Properties predicted by machine learning for real and hypothetical materials

We ran ML-r2SCAN+rVV10 on trigonal TaVNS2 (space group P3m1, no. 156) and found that its highest plasma frequency is 2.91 eV.
When tetragonal niobium palladium germanide NbPd5Ge (space group P4/mmm, no. 123) is calculated with ML-r2SCAN, the highest plasma frequency is 3.00 eV.